Estimates, from a fitted model

For each compound: ML-estimated band gap [electron volts]; ML-estimated atomic volume [Å³ per atom]
Ti3Se3.25O1.75: 0.24 18.0
Zn0.3Hg0.7S: 1.2 23
ZrTi2S6: 0.9 20
Cs3NbS4: 3.3 36
Zn0.7Ca0.3O: 3.8 13.1
NaSe2Tb: 3.0 26
Sr3Ag2Zr0.49Sn1.51S8: 2.1 23
KHfNO: 3.2 14.6
LuAgSe2: 1.8 24
CeZn2.8Cd0.2P3: 0.53 20
Cs2Ag2P2Se6: 2.2 30
Nd2GdScCo2O9: 2.3 12.1
Cu2Si0.3Ge0.7S3: 1.9 18.3
Ba0.02Sr0.98BiClO2: 3.5 19.9
La3PtFe5O14 (#150): 1.8 12.7
K2TeSe2: 1.4 33
RbZn4Ga5S12: 3.3 22
TeI2: 1.5 40
Cl2Lu2MoO14Rh6: 1.7 12.9
Co0.92Ru0.08Sb3: 0.25 23
C2H7As3S: 2.8 13.8
Ba3Se4: 1.8 33
CoC2(ON)2 (#12): 3.9 12.8
P-3m1 Mn0.5Fe0.5Br2: 4.0 27